P63cm GdInO3(11-20) on P63/mmc GaS(0001) / ML-r2SCAN+rVV10 with HSE06 band edges (remark: 4f levels left out) / valence offset (film less substrate): -0.3 eV
BAs(110)/hexagonal MoTe2(0001) interface / ML-r2SCAN+rVV10 with HSE06 band edges / valence offset (film less substrate): -0.1 eV